Task: estimate the ML-r2SCAN+rVV10 result for Bi4Zn3Ca2 (space group Cmce, #64).
Answer: ε″(633 nm) 30.7

Q: What does ML-r²SCAN give for Zr4AsSe5 (space group Pnnm)?
A: The ε″(633 nm) is 11.8.

Q: What does ML-r²SCAN give for Ni2LaB2C (space group I4/mmm, #139)?
A: The ε″(633 nm) is 19.7.

Q: What does ML-r²SCAN give for Pt4Mg2Sr (space group I4/mcm, #140)?
A: The ε″(633 nm) is 17.7.

Task: estimate the ML-r²SCAN result for Hf6AgY (space group P4/mmm, #123).
Answer: ε″(633 nm) 22.0

Task: estimate the ML-r²SCAN result for Au2RuVCa4 (space group P-1, #2).
Answer: ε″(633 nm) 15.7

Task: estimate the ML-r²SCAN result for Ti8O2N3 (space group C2/m, #12).
Answer: ε″(633 nm) 22.4

Task: estimate the ML-r2SCAN+rVV10 result for Cu2Ba3Sb4 (space group C2/m, #12).
Answer: ε″(633 nm) 13.6

Q: What does ML-r²SCAN give for ZrP4 (space group P21/c, #14)?
A: The ε″(633 nm) is 12.1.

Task: estimate the ML-r²SCAN result for Th3Ge2C3 (space group P2/m, #10).
Answer: ε″(633 nm) 14.2

Task: estimate the ML-r²SCAN result for ZrCe (space group C2221, #20).
Answer: ε″(633 nm) 30.3

Q: What does ML-r²SCAN give for Hf2ONi3 (space group P4mm, #99)?
A: The ε″(633 nm) is 13.9.

Task: estimate the ML-r²SCAN result for LaSc4CBr3Cl4 (space group Pmmm).
Answer: ε″(633 nm) 5.1

Task: estimate the ML-r²SCAN result for Ca3Y3Sc2Zn (space group C2).
Answer: ε″(633 nm) 13.2

Q: What does ML-r²SCAN give for Pd13Ga5Al7Mg3 (space group Immm, #71)?
A: The ε″(633 nm) is 10.2.

Task: estimate the ML-r²SCAN result for Y6PtGe2S3 (space group C2/m).
Answer: ε″(633 nm) 10.4